Estimates, from a fitted model

Columns: ML-estimated modulus of rigidity [GPa]; ML-estimated formation enthalpy [eV/atom]; ML-estimated highest phonon frequency [cm⁻¹]
CoCrRh, 110 -0.04 263
ZnAlAsS, 37.6 -0.8 409
Ca0.14Ba0.86F2, 26.3 -4.2 332
DyMgRh, 27.7 -0.62 258
La2SrAl2O7, 98 -3.6 744
Pt0.03Pd0.97, 47.9 -0.02 222
MnGaCu2, 42.7 -0.12 220
NaCaF3, 31.9 -3.7 416
TiCuAs, 58 -0.60 307
Fe5.64Sc0.36O [R-3m], 63 -0.44 458
Ta4FeC3, 140 -0.55 675
AlGa2B2N5, 125 -1.1 1129
NaMnI3O9, 20.2 -0.8 810
Sc3MnC, 62 -0.48 501
KNa2CaF5, 23.1 -3.4 421
LaMoCu, 23.4 0.00 234